| Crystal | Symmetry | Case | Functional | Remark | IP [eV] |
|---|---|---|---|---|---|
| CeP4O12 | P4/nbm, no. 125 | (111)-oriented surface | ML-DFT-r2SCAN | - | 8.4 |
| ordered GeSe0.25Te0.75 | P-1, no. 2 | (100)-oriented surface | ML-DFT-r2SCAN | - | 4.7 |
| BaNbF7 | P21/m, no. 11 | (011)-oriented surface | ML-DFT-r2SCAN | - | 9.5 |
| Cs3VS4 | Pnma, no. 62 | (011)-oriented surface | ML-r2SCAN+rVV10 | - | 4.3 |
| C6H14N2O2Si | P-1, no. 2 | (10-2)-oriented surface | ML-r2SCAN+rVV10 | - | 5.3 |
| GaAlO3 | P3121, no. 152 | (0001)-oriented surface | ML-DFT-r2SCAN | - | 7.1 |
| RhNb3O10 | Pm, no. 6 | (20-1)-oriented surface | ML-DFT-r2SCAN | - | 7.2 |
| K2Sb4S7 | C2/c, no. 15 | (110)-oriented surface | ML-r2SCAN+rVV10 | - | 4.9 |
| CuMgF4 | I4/mcm, no. 140 | (001)-oriented surface | ML-DFT-r2SCAN | - | 7.9 |
| CuTiO2(TeO3) | Pna21 | (010) surface | ML-r2SCAN+rVV10 | - | 6.3 |
| BaMg5O6 | C2/m, no. 12 | (112)-oriented surface | ML-DFT-r2SCAN | - | 4.3 |
| Sr(OH)2 | P21/c, no. 14 | (110)-oriented surface | ML-DFT-r2SCAN | - | 5.0 |
| RbCdRhF6 | Imma, no. 74 | (110)-oriented surface | ML-DFT-r2SCAN | - | 5.8 |
| Sr3DyRhO6 | R-3c, no. 167 | (21-31)-oriented surface | ML-r2SCAN+rVV10 | 4f levels left out | 3.5 |
| HgAuGeSe3 | P4212, no. 90 | (100)-oriented surface | ML-DFT-r2SCAN | - | 5.5 |
| KNbO3 | P1, no. 1 | (110)-oriented surface | ML-DFT-r2SCAN | - | 5.8 |
| RaPb3O4 | P-62c | (10-10) surface | ML-DFT-r2SCAN | - | 4.7 |
| BaAgP | P63/mmc | (10-12) surface | ML-DFT-r2SCAN | - | 3.0 |
| CaMgBe2Zn2S6 | P3, no. 143 | (01-11)-oriented surface | ML-r2SCAN+rVV10 | - | 6.0 |
| ScAlP2 | I-42d, no. 122 | (110)-oriented surface | ML-r2SCAN+rVV10 | - | 5.5 |
| MgMnS2 | I-42d, no. 122 | (110)-oriented surface | ML-DFT-r2SCAN | - | 6.1 |
| Cu3Mg2BiO6 | R-3c | (11-20) surface | ML-DFT-r2SCAN | - | 4.7 |
| CsAgZnS2 | Cccm, no. 66 | (101)-oriented surface | ML-r2SCAN+rVV10 | - | 4.7 |
| KB4CAs3 | P-6m2, no. 187 | (0001)-oriented surface | ML-DFT-r2SCAN | - | 1.3 |
| BeHgSi2Sb4 | I-4, no. 82 | (100)-oriented surface | ML-DFT-r2SCAN | - | 4.7 |
| InScF6 | R-3, no. 148 | (01-12)-oriented surface | ML-DFT-r2SCAN | - | 10.0 |
| CsSnIn | Pnma, no. 62 | (001)-oriented surface | ML-DFT-r2SCAN | - | 2.4 |
| Cd3Be11Te14 | P-4m2, no. 115 | (112)-oriented surface | ML-r2SCAN+rVV10 | - | 5.5 |
| SrIn2ZrN4 | R3m | (11-20) surface | ML-DFT-r2SCAN | - | 3.7 |
| La2Y2MgBeO8 | P-1, no. 2 | (11-1)-oriented surface | ML-DFT-r2SCAN | - | 5.6 |
| KGaTiO4 | I-4, no. 82 | (100)-oriented surface | ML-DFT-r2SCAN | - | 6.7 |
| Ba3Al2O6 | Pm, no. 6 | (101)-oriented surface | ML-r2SCAN+rVV10 | - | 3.9 |